{"formula": "Pt(110)/ML arsenene contact", "xc": "ML-r2SCAN+rVV10", "rigid work of separation [J/m²]": 2.74}
{"formula": "Mo(100)/ML WS2 contact", "xc": "ML-r2SCAN+rVV10", "rigid work of separation [J/m²]": 1.90}
{"formula": "Tl(0001)/ML MoTe2 contact", "xc": "ML-r2SCAN+rVV10", "rigid work of separation [J/m²]": 0.48}
{"formula": "monolayer h-BN on Ir(111)", "xc": "ML-r2SCAN+rVV10", "rigid work of separation [J/m²]": 0.44}
{"formula": "monolayer phosphorene on Tl(10-10)", "xc": "ML-r2SCAN+rVV10", "rigid work of separation [J/m²]": 0.48}
{"formula": "Nb2CS2/ML Bi2Se3 contact", "xc": "ML-r2SCAN+rVV10", "rigid work of separation [J/m²]": 0.27}
{"formula": "monolayer PtS2 on HfN(100)", "xc": "ML-r2SCAN+rVV10", "rigid work of separation [J/m²]": 2.63}
{"formula": "NbC(100)/ML PtTe2 contact", "xc": "ML-r2SCAN+rVV10", "rigid work of separation [J/m²]": 0.88}
{"formula": "ZrSiSe/ML SnO contact", "xc": "ML-r2SCAN+rVV10", "rigid work of separation [J/m²]": 0.34}
{"formula": "monolayer GeSe on Au(111)", "xc": "ML-r2SCAN+rVV10", "rigid work of separation [J/m²]": 0.89}
{"formula": "Pt3Sn(111)/ML antimonene contact", "xc": "ML-r2SCAN+rVV10", "rigid work of separation [J/m²]": 1.66}
{"formula": "Sb(0001)/ML BiOBr contact", "xc": "ML-r2SCAN+rVV10", "rigid work of separation [J/m²]": 0.24}
{"formula": "monolayer WSi2N4 on NiTe2", "xc": "ML-r2SCAN+rVV10", "rigid work of separation [J/m²]": 0.28}
{"formula": "NiSi2(110)/ML Bi2Se3 contact", "xc": "ML-r2SCAN+rVV10", "rigid work of separation [J/m²]": 0.42}
{"formula": "Ag(100)/ML BiOI contact", "xc": "ML-r2SCAN+rVV10", "rigid work of separation [J/m²]": 0.50}
{"formula": "Ag(111)/ML α-In2Se3 (octahedral In down) contact", "xc": "ML-r2SCAN+rVV10", "rigid work of separation [J/m²]": 0.87}